Estimates for ideal, clean interfaces

Crystal & Method & Remark & Result \\
\hline
Cmce CoGe2(110) on P63/mmc RhTe(10-10) & estimated r²SCAN+rVV10 & - & interface separation energy 1.64 J/m² \\
Fd-3m YPt2(110) on P-43m Cu3TaSe4(110) & estimated r²SCAN+rVV10 & this method failed a lab check: work of separation & interface separation energy 1.55 J/m² \\
I4/mcm Ta$_2$B (001) on a Cmcm LaRh (010) substrate & estimated r²SCAN+rVV10 & - & interface separation energy 2.94 J/m² \\
Pm$\bar{3}$m CoGa (110) on a P6/mmm YSi$_2$ (11$\bar{2}$0) substrate & estimated r²SCAN+rVV10 & - & interface separation energy 2.45 J/m² \\
P6$_3$/mmc SrCuAs (10$\bar{1}$2) on a P4$_2$/nmc ZrO$_2$ (101) substrate & estimated r²SCAN+rVV10 & - & interface separation energy 0.99 J/m² \\
I4$_1$/amd YSi$_2$ (101) on a R$\bar{3}$ SbI$_3$ (01$\bar{1}$2) substrate & estimated r²SCAN+rVV10 & this method failed a lab check: work of separation & interface separation energy 1.53 J/m² \\
I4/m Ti$_5$Se$_4$ (110) on a Pm$\bar{3}$m ZrIr$_3$ (100) substrate & estimated r²SCAN+rVV10 & - & interface separation energy 2.66 J/m² \\
P6$_3$/mmc BN (0001) on a F$\bar{4}$3m ZnTe (111)B substrate & estimated r²SCAN+rVV10 & - & interface separation energy 0.25 J/m² \\
R$\bar{3}$c InF$_3$ (10$\bar{1}$4) on an I4$_1$/a CaMoO$_4$ (001) substrate & estimated r²SCAN+rVV10 & - & interface separation energy 1.19 J/m² \\
Fm$\bar{3}$m CaSe (100) on a P4/nmm TmOI (001) substrate & estimated r²SCAN+rVV10 & - & interface separation energy 0.23 J/m² \\
V(110) on LaGaO3(100) (orthorhombic perovskite structure) & estimated r²SCAN+rVV10 & this method failed a lab check: a work of adhesion's change between two substrates & work of interfacial separation per unit area 3.23 J/m² \\
R-3c FeBO3(10-11) on Pnma SrCaSi(100) & estimated r²SCAN+rVV10 & - & interface separation energy 2.15 J/m² \\
rock salt-type KBr (110) with an Au (001) overlayer & estimated r²SCAN+rVV10 & this method failed a lab check: a work of adhesion's change between two substrates & work of interfacial separation per unit area 0.49 J/m² \\
Pm$\bar{3}$m HoHg (110) on a Pmc2$_1$ AlInN$_2$ (100) [wurtzite (11-20)] substrate & estimated r²SCAN+rVV10 & this method failed a lab check: work of separation & interface separation energy 2.43 J/m² \\
Fd$\bar{3}$m Bi$_2$Ir$_2$O$_7$ (100) on a C2/c BiVO$_4$ (010) substrate & estimated r²SCAN+rVV10 & this method failed a lab check: work of separation & interface separation energy 1.04 J/m² \\
P6$_3$/mmc Cd (10$\bar{1}$1) on an I4/mcm Nb$_5$Si$_3$ (110) substrate & estimated r²SCAN+rVV10 & - & interface separation energy 2.77 J/m² \\
Pm-3m NiAl(110) on P213 PdGa(100) & estimated r²SCAN+rVV10 & - & interface separation energy 2.74 J/m² \\
R-3m LiPb(11-20) on I4/mmm La2BiO2(101) & estimated r²SCAN+rVV10 & - & interface separation energy 1 J/m² \\
Pm-3m HfRu(110) on Fm-3m Pb(100) & estimated r²SCAN+rVV10 & - & interface separation energy 2.1 J/m² \\
I4/mcm Hf$_2$Ge (101) on an I4/mmm Cs$_2$HgO$_2$ (001) substrate & estimated r²SCAN+rVV10 & this method failed a lab check: work of separation & interface separation energy 1.62 J/m² \\
R$\bar{3}$m RbSmO$_2$ (10$\bar{1}$1) on a Fd$\bar{3}$m Ge (111) substrate & estimated r²SCAN+rVV10 & - & interface separation energy 0.83 J/m² \\
Pm-3m YMg(110) on P213 OsSi(110) & estimated r²SCAN+rVV10 & this method failed a lab check: work of separation & interface separation energy 3.41 J/m² \\
P6$_3$/mmc MnBi (10$\bar{1}$0) on a Cmcm ZrSi$_2$ (021) substrate & estimated r²SCAN+rVV10 & - & interface separation energy 1.37 J/m² \\
ZrO2-terminated cubic perovskite-type BaZrO$_3$ (001) with a Ca (001) overlayer & estimated r²SCAN+rVV10 & this method failed a lab check: a work of adhesion's change between two substrates & work of interfacial separation per unit area 1.01 J/m² \\